Rough figures, taken from calculations and perturbed at random

| crystal | space group | system | method | result |
|---|---|---|---|---|
| 4H-SiC | - | F–Sc defect pair (FC–ScSi) | approximate HSE06 | binding energy (positive if they attract) (F_C(+2) + Sc_Si(-1) → F_C–Sc_Si(+1)) 2.86 eV |
| HfO2 | No. 29 | Sc–Y defect pair (ScHf–YHf) | approximate HSE06 | binding energy (positive if they attract) (Fermi level at the conduction band's bottom) -0.36 eV |